Estimated by a model fitted to DFT

Compound & Space group & System & Functional & Remark & (3+/2+) CTL above the VBM [eV] \\
\hline
monoclinic HfO$_2$ & #14 & $\mathrm{Ni_{i}}$-$\mathrm{O_{Hf}}$ complex & ML-estimated HSE06 & shallow levels aren't counted & 1.02 \\